Calculated results with some random noise added

Q: What does approximate HSE06 give for Ga at a Si site paired with Sb at a Si site in Si-I?
A: The binding energy associated with Ga_Si(-1) + Sb_Si(+1) → Ga_Si–Sb_Si(0) is 0.64 eV.